Estimates, from a fitted model

Columns: ML-estimated Young's modulus [GPa]; ML-estimated volume per atom [Å³ per atom]; ML-estimated highest zone-center phonon frequency [cm-1]
V<sub>0.86</sub>Ti<sub>0.14</sub>C: 471 9.40 740
Nb<sub>0.18</sub>Zr<sub>0.82</sub>C: 432 12.69 616
Hf<sub>0.65</sub>Sc<sub>0.35</sub>B: 360 12.80 659
Ti<sub>3</sub>AlSe: 161 16.64 420
AgH<sub>10</sub>C<sub>6</sub>Cl<sub>3</sub>: 12.4 11.50 3031
Ag<sub>2</sub>S<sub>0.96</sub>Se<sub>0.04</sub>: 27.9 19.16 288
Hf<sub>11</sub>Zr<sub>2</sub>C<sub>9</sub>N<sub>4</sub>: 453 12.45 667
Ta<sub>0.24</sub>Ti<sub>5.76</sub>AlSiC<sub>4</sub>: 318 12.35 685
Cr<sub>5</sub>TiC<sub>6</sub>: 383 8.84 779
LiCuAsO<sub>4</sub>: 107 10.94 920
Pd2C [Fm-3m]: 125 12.27 717
Mn1.86Ni1.14WO6 [R-3]: 152 11.04 786
H7In5: 34.2 15.97 1722
Ba0.92Ni4Sb10.01Sn1.99: 107 23.6 220
Zn<sub>0.25</sub>Mg<sub>0.75</sub>Se: 51 25.1 306
Sn<sub>0.8</sub>Rh<sub>0.08</sub>Co<sub>6.24</sub>W<sub>0.88</sub>: 221 12.20 278